Rough figures, taken from calculations and perturbed at random

Calculations on Bi substituting for Si and one O atom in an interstitial position on neighbouring sites in silicon with approximate HSE06 yield a charge-neutral pair binding energy of 0.09 eV.
With approximate HSE06, we obtain for one Mg atom in place of a host Ti atom in the first coordination shell of F substituting for O in anatase TiO2 a neutral complex dissociation energy of 3.09 eV.
Calculations on a vacant W site beside C on the S site in 2H-WS2 (space group P63/mmc) with approximate HSE06 (remark: v_W(-3) may not be converged) yield a binding energy (positive if they attract) (Fermi level at the conduction band's bottom) of 0.31 eV.
Calculations on substitutional C on the Si site immediately neighbouring substitutional S on the O site in low quartz (SiO2) with approximate HSE06 (remark: C_Si–S_O(-2) can rearrange into a lower defect; some electrons of C_Si–S_O(-2) may be the host's own; C_Si–S_O can rearrange into a lower defect; the host may rearrange around C_Si–S_O(-2); some electrons of C_Si(-2) may be the host's own; the host may rearrange around C_Si(-2)) yield a reaction energy gain for C_Si(-2) + S_O(0) → C_Si–S_O(-2) of 1.44 eV.
With approximate HSE06, we obtain for the first-neighbour pair formed by the Si-on-Zr substitution and the Hf_Zr substitutional defect in monoclinic ZrO2 an energy of the +1/0 transition above the valence band top of 0.39 eV.
Calculations on a nearest-neighbor pair of interstitial hydrogen and phosphorus in place of one silicon atom in SiGe, ordered as zinc blende (the real alloy is random) with approximate HSE06 (remark: P_Si(+1) can rearrange into a lower defect) yield a binding energy of the neutral pair of 1.09 eV.
Calculations on one N atom in place of a host O atom and Al substituting for Si side by side in zircon (ZrSiO4) with approximate HSE06 (remark: Al_Si–N_O(+4) has rearranged away from the named sites; N_O(+5) can rearrange into a lower defect; N_O(+5) may not be converged; the host may rearrange around N_O(+5)) yield a binding energy (positive if they attract) (Al_Si(-1) + N_O(+5) → Al_Si–N_O(+4)) of 4.61 eV.
With approximate HSE06, we obtain for sulfur substituting for nitrogen paired with interstitial hydrogen in cubic BN (remark: S_N–H_i(+2) is lower with its parts further apart) a transition level above valence band (+2/0) of 2.01 eV.
With approximate HSE06, we obtain for a Sb atom occupying a Ge site paired with a F interstitial in germanium a binding energy for E_F pinned at the valence band's top of 0.16 eV.
With approximate HSE06, we obtain for C substituting for Al with substitutional La on the Al site as its nearest neighbour in α-Al2O3 (remark: C_Al–La_Al(-3) has rearranged away from the named sites; C_Al–La_Al(-4) has rearranged away from the named sites; the host may rearrange around C_Al–La_Al(-4); C_Al–La_Al(-4) may not be converged) a ε(-3/-4) above the valence band maximum of 6.43 eV.
With approximate r2SCAN, we obtain for migration of interstitial B in Nb (space group Im-3m) (bcc) a hopping barrier for long-range diffusion (in all three dimensions) of 0.9 eV.
Calculations on the nearest-neighbour configuration of substitutional Mg on the Hf site and the W-on-Hf substitution in Hf0.5Zr0.5O2 in hafnia's polar orthorhombic form, with Hf and Zr in alternate (001) planes with approximate HSE06 yield a ε(+1/0) above the valence band maximum of 0.82 eV.
Calculations on the first-neighbour pair formed by La at a site normally held by Hf and W on the Hf sublattice in monoclinic HfO2 with approximate HSE06 yield a position of the +2/+1 level above the VBM of 0.61 eV.
With approximate HSE06, we obtain for the 1NN complex of a vacancy on the O sublattice with F on the O sublattice in sinoite (Si2N2O) a position of the +1/-1 level above the VBM of 3.92 eV.
With approximate HSE06, we obtain for a single Nb atom replacing Sn paired with Zn on the Sn sublattice at nearest-neighbour distance in rutile SnO2 a ε(0/-1) referenced to the valence band edge of 0.8 eV.
Calculations on phosphorus on the selenium site next to a missing tungsten atom in 2H-WSe2 with approximate HSE06 (remark: P_Se–v_W(0) can rearrange into a lower defect; P_Se–v_W can rearrange into a lower defect) yield a transition level for 0/-1 relative to the VBM of 0.05 eV.